# Approximate values from a learned model for possibly hypothetical materials (not first-principles results)

When Ag2Mg4La [P4_2/mnm, #136] is calculated with ML-r²SCAN, the reflectance at a wavelength of 550 nm is 69.8 %.

We ran ML-r²SCAN+SOC on SrLa2GeN4 [Cmcm] and found that its valence-band spin splitting is 0.00 meV.

When Pm-3n Mo3Ge(100) on P-62m Pd2Si(0001) is calculated with ML-r²SCAN+rVV10, the contact potential difference is -0.55 eV.

When Am3GeN [Pm-3m, #221] is calculated with ML-r²SCAN+rVV10, the characteristic Debye temperature Θ is 229 K.

We ran ML-r²SCAN and r²SCAN+rVV10 on LiLaS2 [R-3m] and found that its largest ω_LO among the polar modes is 348 1/cm.

We ran ML-r²SCAN on Li2Ir3Mg3B [C2/c, #15] and found that its maximum plasma frequency is 3.97 eV.

When ZnTiGe [P4/nmm, #129] is calculated with ML-r²SCAN, the V/N is 15.5 Å^3/atom.

When Na5IO6 [R-3c, #167] is calculated with ML-r²SCAN shifted to the HSE06 gap, the ordinary-ray index of refraction at a wavelength of 589 nm is 1.70.